| crystal | space group | method | interband ε2 (5 eV) |
|---|---|---|---|
| strontium platinum antimonide Sr2PtSb2 | C2/m | ML-r2SCAN+rVV10 | 6.6 |
| BaIn2Au8 | C2/m | ML-r2SCAN | 4.8 |
| manganese cobalt hydride Mn2CoH6 | Fm-3m | ML-r2SCAN | 5.1 |
| Pt5CuIr6 intermetallic | Immm | ML-r2SCAN | 5.0 |
| hafnium platinum tin germanide HfPtSn4Ge2 | R-3m | ML-r2SCAN | 8.2 |
| barium palladium germanide BaPd2Ge | Pnma | ML-r2SCAN | 5.4 |
| Ca4PdNi3 intermetallic | P4/mmm | ML-r2SCAN | 3.5 |
| IrPt2Ga3 intermetallic | P4/mmm | ML-r2SCAN | 7.7 |
| TmNiAl2 intermetallic | Cmcm | ML-r2SCAN | 9 |
| YPd2Al2 intermetallic | P6/mmm | ML-r2SCAN | 7.3 |
| WCoRuIr | Pmmm | ML-r2SCAN | 11 |
| Sc6AsP2Se3 | C2 | ML-r2SCAN+rVV10 | 9 |
| V5Pd4Ag intermetallic | P4/mmm | ML-r2SCAN | 7.9 |
| Hf12SiGe2O6 | Cmcm | ML-r2SCAN | 6.7 |
| Ba6Ca9As5Se10 | P2_1/m | ML-r2SCAN+rVV10 | 7.1 |
| FeNi6Si | P4/mmm | ML-r2SCAN | 6.2 |
| Al15Pt5Rh4 | C2/m | ML-r2SCAN | 9 |
| Ta5ScIr2 intermetallic | P-4m2 | ML-r2SCAN | 11 |
| Pd2SSn | Fm-3m | ML-r2SCAN | 7.2 |
| Ca21Zr3TaCr14In7 | P2_1/c | ML-r2SCAN | 4.3 |
| LaRh4Sb | F-43m | ML-r2SCAN | 10 |
| Lu2PdSi3 | Pmma | ML-r2SCAN | 9 |
| Sr2Ni3InIr4 intermetallic | P-4m2 | ML-r2SCAN | 5.8 |
| Sc2Pd3Ga intermetallic | P6_3/mmc | ML-r2SCAN | 7.0 |
| scandium tin germanide Sc4Sn5Ge2 | P2/m | ML-r2SCAN | 9 |
| NiIr4ZnSb2 | P4/mmm | ML-r2SCAN | 9 |
| lanthanum dihydride | Fm-3m | ML-r2SCAN | 4.3 |
| Sr16FeCu24Ni7Sn32 | P1 | ML-r2SCAN | 6.3 |
| CaNiPd4 intermetallic | P-6m2 | ML-r2SCAN | 5.1 |
| CrZr2Co intermetallic | P4/mmm | ML-r2SCAN | 11 |
| NbNi3Bi4SbPt | Cm | ML-r2SCAN | 8.3 |
| Ga5Hf2 intermetallic | C2/m | ML-r2SCAN | 11 |